A fitted model's guesses for real and hypothetical materials:

At the ML-r2SCAN level, glassy silicon aluminum oxide (Si0.81Al0.19O1.905) (remark: a learned potential made the glass) shows a formation energy E_f of -2.93 eV/atom.

According to ML-r2SCAN+D3, glassy Ge-As-Te-S (27 at.% As, 21 at.% Te and 20 at.% S, balance Ge) (remark: a learned potential made the glass) has a formation energy E_f of 0.00 eV/atom.

According to ML-r2SCAN+D3, glassy Se-As-Sb (31 at.% As and 11 at.% Sb, balance Se) (remark: a learned potential made the glass) has a formation energy E_f of -0.06 eV/atom.

According to ML-r2SCAN, glassy SiAlYON (19.8 at.% Si, 11.5 at.% Al, 8.3 at.% Y, 42.9 at.% O and 17.5 at.% N) (remark: a learned potential made the glass) has a formation energy E_f of -2.57 eV/atom.

According to ML-r2SCAN, amorphous Si89Ti11 oxynitride with 23% N (remark: a learned potential made the glass) has a formation energy E_f of -2.42 eV/atom.

At the ML-r2SCAN+D3 level, glassy Se-Si-Sb-S (27 at.% Si, 18 at.% Sb and 18 at.% S, balance Se) (remark: a learned potential made the glass) shows a formation energy E_f of -0.34 eV/atom.

At the ML-r2SCAN+D3 level, glassy Se-As-Ga (18 at.% As and 5 at.% Ga, balance Se) (remark: a learned potential made the glass) shows a formation energy E_f of -0.03 eV/atom.

According to ML-r2SCAN+D3, amorphous As57Ga17Te26 (remark: a learned potential made the glass) has a formation energy E_f of -0.04 eV/atom.

At the ML-r2SCAN level, glassy Ti-Si-O (cation ratio Ti:Si = 51:49) (remark: a learned potential made the glass) shows a formation energy E_f of -2.95 eV/atom.

According to ML-r2SCAN+D3, amorphous Ge19Sb5Si76 (remark: a learned potential made the glass) has a formation energy E_f of -0.40 eV/atom.

According to ML-r2SCAN, glassy SiMgON (33.8 at.% Si, 3.8 at.% Mg, 44.3 at.% O and 18.1 at.% N) (remark: a learned potential made the glass) has a formation energy E_f of -2.28 eV/atom.

At the ML-r2SCAN+D3 level, glassy Se-Ge-Ga (24 at.% Ge and 6 at.% Ga, balance Se) (remark: a learned potential made the glass) shows a formation energy E_f of -0.20 eV/atom.

According to ML-r2SCAN+D3, glassy S-Si (42 at.% Si, balance S) (remark: a learned potential made the glass) has a formation energy E_f of -0.50 eV/atom.

According to ML-r2SCAN+D3, glassy Se-Ge-Sb-S (35 at.% Ge, 5 at.% Sb and 5 at.% S, balance Se) (remark: a learned potential made the glass) has a formation energy E_f of -0.18 eV/atom.

At the ML-r2SCAN+D3 level, amorphous Si23Ga18Sb59 (remark: a learned potential made the glass) shows a formation energy E_f of -0.11 eV/atom.

According to ML-r2SCAN+D3, glassy S-As-Si (27 at.% As and 23 at.% Si, balance S) (remark: a learned potential made the glass) has a formation energy E_f of -0.36 eV/atom.

According to ML-r2SCAN+D3, glassy Te-Ge-Sb (27 at.% Ge and 11 at.% Sb, balance Te) (remark: a learned potential made the glass) has a formation energy E_f of 0.04 eV/atom.

According to ML-r2SCAN+D3, glassy Te-As-Se-Ga (24 at.% As, 10 at.% Se and 9 at.% Ga, balance Te) (remark: a learned potential made the glass) has a formation energy E_f of 0.01 eV/atom.

At the ML-r2SCAN level, amorphous La65Sb35 oxide (remark: a learned potential made the glass) shows a formation energy E_f of -2.92 eV/atom.

According to ML-r2SCAN+D3, melt-quenched amorphous Ga-Si (17 at.% Si, balance Ga) (remark: a learned potential made the glass) has a formation energy E_f of -0.57 eV/atom.

At the ML-r2SCAN+D3 level, glassy Te-Sb-As (16 at.% Sb and 14 at.% As, balance Te) (remark: a learned potential made the glass) shows a formation energy E_f of 0.07 eV/atom.

According to ML-r2SCAN+D3, amorphous P11Te89 (remark: a learned potential made the glass) has a formation energy E_f of 0.12 eV/atom.

According to ML-r2SCAN+D3, amorphous As25Sb10Se65 (remark: a learned potential made the glass) has a formation energy E_f of -0.05 eV/atom.

At the ML-r2SCAN level, amorphous Si53Ta47 oxynitride with 7% N (remark: a learned potential made the glass) shows a formation energy E_f of -2.77 eV/atom.